# Properties predicted by machine learning

Task: estimate the ML-r²SCAN result for HfSb4O12 (R3, No. 146).
Answer: estimated bandgap energy 2.35 eV

Task: estimate the ML-r²SCAN result for Ca4Ga2As3Pt6 (Immm, No. 71).
Answer: estimated bandgap energy 0.00 eV

Task: estimate the ML-r2SCAN+U result for Rb2Be2Si2O7 (Pnn2, No. 34).
Answer: estimated bandgap energy 5.22 eV

Q: What does ML-r²SCAN give for Ba3Au2Pd4 (C2/m, No. 12)?
A: The estimated bandgap energy is 0.00 eV.

Task: estimate the ML-r2SCAN+rVV10 result for C12H6N2S3 (P-1, No. 2).
Answer: estimated bandgap energy 1.30 eV

Task: estimate the ML-r2SCAN+rVV10 result for CsCeLiS3 (Cmcm, No. 63).
Answer: estimated bandgap energy 1.41 eV

Q: What does ML-r2SCAN+rVV10 give for Ba2Sc (I4/mmm, No. 139)?
A: The estimated bandgap energy is 0.00 eV.

Q: What does ML-r²SCAN give for AgPdAlO4 (P2/m, No. 10)?
A: The estimated bandgap energy is 0.75 eV.